ML-r2SCAN on a learned potential's paths gives diffusion of interstitial Ag in Ag2HgSiS4 [Pmn2_1, No. 31] (ion charge: 1, path: the easiest) a migration energy of 0.17 eV.